A fitted model's guesses for real and hypothetical materials:

ML-r²SCAN gives In3PdMg12 (space group P4/mmm, No. 123) a formation energy of -0.15 eV per atom.